TlSmSe2 (R-3m)
functional: ML-HSE
high-frequency dielectric constant: 7.26

Y7Pd3 (P6_3mc)
functional: ML-r²SCAN
plasma frequency: 1.50 eV

Zn(OH)2·H2O (P1)
functional: ML-r²SCAN
high-frequency dielectric constant: 2.42

orthorhombic SiS2 (010)/cubic InP (110) interface
functional: ML-r2SCAN+rVV10
remark: this method failed a lab check
interfacial work of separation: 0.19 J m⁻²

Sr9Al8Ga4O27 (C2/c)
functional: ML-r2SCAN0
formation energy per atom: -3.08 eV per atom

Pd5Pt4Al4 (I4/m), (001) facet
functional: an ML model of the study of adsorption in HSE06 (starting from r2SCAN's structures)
ΔE_ads(CO) at the HSE06 level: -1.43 eV

Bi4OTe3IF3 (Cm)
functional: ML-HSE
estimated E_gap: 1.32 eV

amorphous Hf41Mg31Zr28 oxide
functional: ML-r2SCAN with HSE06's shift
remark: a learned potential made the glass; this method failed a lab check
estimated optical band gap Eg from the Tauc plot: 5.41 eV